Estimated by a model fitted to DFT

Compound  Functional  Remark  Work of separation [J/m2]
film of K2Pt (111) [Fm-3m] on CdBr2 (0001) [P6_3mc]  estimated r2SCAN+rVV10  -  0.23
film of Ag3Sn (001) [Pmmn] on Rh (110) [Fm-3m]  estimated r2SCAN+rVV10  -  3.22
film of Ti2GaC (0001) [P6_3/mmc] on BaPbO3 (110) [Imma]  estimated r2SCAN+rVV10  this method failed a lab check: work of separation  4.88
film of Zn (0001) [P6_3/mmc] on CoSi2 (111) [Fm-3m]  estimated r2SCAN+rVV10  -  1.81
film of HfRu (110) [Pm-3m] on Nb3Sn (110) [Pm-3n]  estimated r2SCAN+rVV10  -  4.05
film of PdAs2 (111) [Pa-3] on CuPN2 (100) [I-42d]  estimated r2SCAN+rVV10  this method failed a lab check: work of separation  2.09
film of In (001) [I4/mmm] on PbS (100) [Fm-3m]  estimated r2SCAN+rVV10  this method failed a lab check: work of separation  0.56
film of Sn (100) [I4_1/amd] on Co (110) [Fm-3m]  estimated r2SCAN+rVV10  -  2.98
film of YPt2 (111) [Fd-3m] on ScGe (001) [Cmcm]  estimated r2SCAN+rVV10  -  2.95
interface between Na (110) and Sr-terminated orthorhombic perovskite-type SrHfO3 (010)  estimated r2SCAN+rVV10  this method failed a lab check: a work of adhesion's change between two substrates  0.53
CuPd(110) on PtSi(210) (MnP structure)  estimated r2SCAN+rVV10  this method has passed no lab check, and failed one on pairs that react  3
film of Na (110) [Im-3m] on CuGaS2 (110) [I-42d]  estimated r2SCAN+rVV10  this method failed a lab check: work of separation  1.11
film of Ag (100) [Fm-3m] on GaP (100) [F-43m]  estimated r2SCAN+rVV10  this method failed a lab check: work of separation  1.31
film of Pb (111) [Fm-3m] on BaBiO3 (010) [C2/m]  estimated r2SCAN+rVV10  this method failed a lab check: work of separation  1.1
film of Mg (10-11) [P6_3/mmc] on CrB4 (001) [Pnnm]  estimated r2SCAN+rVV10  -  2.39
Ir(111) on TiAl-ended Ti3AlC(111) (antiperovskite structure)  estimated r2SCAN+rVV10  this method has passed no lab check, and failed one on pairs that react  5.86